film of tantalum(110) [Im-3m] on gadolinium niobate (010) [C2/c] | ML-r2SCAN+rVV10 with HSE06 band edges (remark: this method failed a lab check; 4f levels left out) | electron barrier: 0.8 eV
film of YPd3(111) [Pm-3m] on potassium selenide (111) [Fm-3m] | ML-r2SCAN+rVV10 with HSE06 band edges (remark: this method failed a lab check) | electron barrier: 0.3 eV
film of IrGe4(0001) [P3_121] on scandium oxide (110) [Ia-3] | ML-r2SCAN+rVV10 with HSE06 band edges (remark: this method failed a lab check) | electron barrier: 1.9 eV
film of YAg(110) [Pm-3m] on cadmium selenide (110) [F-43m] | ML-r2SCAN+rVV10 with HSE06 band edges (remark: this method failed a lab check) | electron barrier: -0.3 eV
I-4 Ni3P(110) on P63mc CdBr2(0001) [4H polytype], fit 2 | ML-r2SCAN+rVV10 with HSE06 band edges (remark: this method failed a lab check) | electron barrier: 0.4 eV
film of platinum(111) [Fm-3m] on BiAlO3(11-20) [R3c] | ML-r2SCAN+rVV10 with HSE06 band edges (remark: this method failed a lab check) | electron barrier: 1.6 eV
Fm-3m Ir2P(111) on R-3 CaPtF6(01-12) | ML-r2SCAN+rVV10 with HSE06 band edges (remark: this method failed a lab check) | electron barrier: 1.1 eV
C2/m Ni3Sn4(001) on R-3m CuRhO2(10-14) | ML-r2SCAN+rVV10 with HSE06 band edges (remark: this method failed a lab check) | electron barrier: 1.3 eV
film of titanium trialuminide (001) [I4/mmm] on lithium hydroxide (001) [P4/nmm] | ML-r2SCAN+rVV10 with HSE06 band edges (remark: this method failed a lab check) | electron barrier: 1.1 eV
film of FeCo(110) [Pm-3m] on tetraindium tritelluride (100) [Pnnm] | ML-r2SCAN+rVV10 with HSE06 band edges (remark: this method failed a lab check) | electron barrier: 0.1 eV
Fm-3m ThSe(100) on P-3m1 HfS2(0001) | ML-r2SCAN+rVV10 with HSE06 band edges (remark: this method failed a lab check) | electron barrier: 0.2 eV
film of MgAu(100) [Pm-3m] on lead sulfide (100) [Fm-3m] | ML-r2SCAN+rVV10 with HSE06 band edges (remark: this method failed a lab check) | electron barrier: -0.2 eV
film of LaMg2(111) [Fd-3m] on cadmium sulfide (0001)A [P6_3mc], lattice match 3 | ML-r2SCAN+rVV10 with HSE06 band edges (remark: this method failed a lab check) | electron barrier: -0.1 eV
Pm-3m NdHg(110) on P42/n Ag4SiO4(101) | ML-r2SCAN+rVV10 with HSE06 band edges (remark: this method failed a lab check; 4f levels left out) | electron barrier: 0.3 eV
Ccce AuSn4(010) on I41/amd ThCl4(101) | ML-r2SCAN+rVV10 with HSE06 band edges (remark: this method failed a lab check) | electron barrier: 1.2 eV
film of lanthanum bismuthide (100) [Fm-3m] on molybdenum trioxide (100) [Pnma] | ML-r2SCAN+rVV10 with HSE06 band edges (remark: this method failed a lab check) | electron barrier: 0.2 eV